Machine-learning estimates, not calculations

| Crystal | Theory | Remark | Work of separation [J/m²] |
|---|---|---|---|
| Fm-3m HoS(100) on Fm-3m Co(100) | estimated r²SCAN+rVV10 | - | 2.11 |
| α-Co2Si(100) on tetragonal CuGaS2(103) | estimated r²SCAN+rVV10 | this method failed a lab check: work of separation | 2.34 |
| Fd-3m YPt2(111) on Pnma YScO3(110) | estimated r²SCAN+rVV10 | this method failed a lab check: work of separation | 2.25 |
| C49 HfGe2(010) on rhombohedral RbSmO2(10-14) | estimated r²SCAN+rVV10 | this method failed a lab check: work of separation | 1.6 |
| Im-3m Nb(110) on Pnma SrSnO3(001) | estimated r²SCAN+rVV10 | this method failed a lab check: work of separation | 3.89 |
| orthorhombic Ag3Sn(001) on rhombohedral NaInSe2(10-14) | estimated r²SCAN+rVV10 | this method failed a lab check: work of separation | 0.52 |
| rhombohedral Sb2Te2Se(0001) on cubic ZrO2(110) | estimated r²SCAN+rVV10 | - | 0.45 |
| CuAu-I-type MnPt(110) on tetragonal Co2B(110) | estimated r²SCAN+rVV10 | - | 3.86 |
| hexagonal Hf(0001) on hexagonal WC(11-20) | estimated r²SCAN+rVV10 | - | 4.97 |
| hexagonal LaGa2(10-11) on rhombohedral GeTe(11-20) | estimated r²SCAN+rVV10 | this method failed a lab check: work of separation | 1.25 |
| Cmcm Pd3Te2(110) on Pm-3m PrHg(100) | estimated r²SCAN+rVV10 | - | 3.08 |
| hexagonal close-packed Lu(0001) on β-Zr2N2S(0001) | estimated r²SCAN+rVV10 | this method failed a lab check: work of separation | 3.56 |